Machine-learning estimates, not calculations

surrogate hybrid DFT (HSE06) run on rutile TiO2 (P42/mnm), vacancy of Ti next to interstitial C (remark: shallow levels aren't counted) finished: transition level below conduction band (0/-2) = 0.74 eV
ML-hybrid DFT (HSE06) run on HfZrO4 (Pc), Ti on Zr's site next to W on Zr's site, an ordered alloy (remark: shallow levels aren't counted) finished: transition level below conduction band (-1/-2) = 0.72 eV